Estimates from a network trained on simulations for materials that may not exist (not first-principles results)

With ML-HSE06 + spin-orbit coupling, we obtain for Al0.1875Ga0.8125N/In0.0625Al0.6875Ga0.25N on AlN(10−10) (remark: this method failed a lab check) a barrier height for holes going from the first layer to the second layer of 0.32 eV.

With ML-HSE06 + spin-orbit coupling, we obtain for an InAlP (In fraction 0.8125)/HgCdS (Hg fraction 0.1875) heterostructure, strained to InP (001) (remark: this method failed a lab check) a barrier height for holes going from the first layer to the second layer of 0.65 eV.

Calculations on ZnSe/Al0.375Ga0.625As0.8125P0.1875 on Zn0.625Cd0.375Se(001) with ML-HSE06 + spin-orbit coupling (remark: this method failed a lab check) yield a barrier height for holes going from the first layer to the second layer of -0.68 eV.

With ML-HSE06 + spin-orbit coupling, we obtain for an In<sub>0.875</sub>Ga<sub>0.125</sub>As<sub>0.75</sub>Sb<sub>0.25</sub>/In<sub>0.125</sub>Ga<sub>0.875</sub>As<sub>0.3125</sub>Sb<sub>0.6875</sub> heterostructure, strained to GaSb (001) (remark: this method failed a lab check) a barrier height for holes going from the first layer to the second layer of -0.26 eV.

Calculations on an Al<sub>0.875</sub>Ga<sub>0.125</sub>As<sub>0.75</sub>P<sub>0.25</sub>/In<sub>0.125</sub>Al<sub>0.5</sub>Ga<sub>0.375</sub>As heterostructure, strained to GaAs (001) with ML-HSE06 + spin-orbit coupling (remark: this method failed a lab check) yield a barrier height for holes going from the first layer to the second layer of -0.37 eV.

Calculations on In0.75Ga0.25Sb/In0.375Al0.625As0.5Sb0.5 on InAs(001) with ML-HSE06 + spin-orbit coupling (remark: this method failed a lab check) yield a barrier height for holes going from the first layer to the second layer of 0.78 eV.

Calculations on an In<sub>0.375</sub>Ga<sub>0.625</sub>As<sub>0.125</sub>Sb<sub>0.875</sub>/CdMgSe (Cd fraction 0.4375) heterostructure, strained to InP (001) with ML-HSE06 + spin-orbit coupling (remark: this method failed a lab check) yield a barrier height for holes going from the first layer to the second layer of 2.15 eV.

Calculations on In0.1875Al0.125Ga0.6875As/Si0.96875Sn0.03125 on Si0.84375Ge0.15625(001) with ML-HSE06 + spin-orbit coupling (remark: this method failed a lab check) yield a barrier height for holes going from the first layer to the second layer of 0.39 eV.